Machine-learning estimates, not calculations

Task: estimate the ML-r2SCAN+rVV10 result for Ce(111) on TaSi2(0001) (C40 structure) (remark: this method has passed no lab check, and failed one on pairs that react).
Answer: ideal work of separation (W_sep) 3.26 J/m²

Task: estimate the ML-r2SCAN+rVV10 result for P21/c Co2Al9(001) on Cmcm CaPtO3(011) (remark: this method failed a lab check: work of separation).
Answer: separation work 3.41 J/m²